Machine-learning estimates, not calculations

According to ML-estimated hybrid DFT (HSE06), a magnesium–molybdenum defect pair (Mg_Al–Mo_Al) in wurtzite AlN (P63mc) has an association energy (energy released on pairing) for Fermi level at the valence band maximum of 0.79 eV. According to estimated hybrid DFT (HSE06), a phosphorus–silicon defect pair (P_O–Si_Hf) in polar orthorhombic HfO2 (Pca21) has an association energy (energy released on pairing) for neutral pair from neutral constituents of 1.75 eV. At the surrogate hybrid DFT (HSE06) level, a hafnium–chromium defect pair (Hf_Ga–Cr_i) in β-Ga2O3 shows an association energy (energy released on pairing) for Fermi level at the host's own trapped hole's level of -1.22 eV. At the estimated DFT (r2SCAN) level, Br migration by the interstitial mechanism in SiO2 (P3221) (α-quartz, charge +1) shows a migration barrier of 0.63 eV.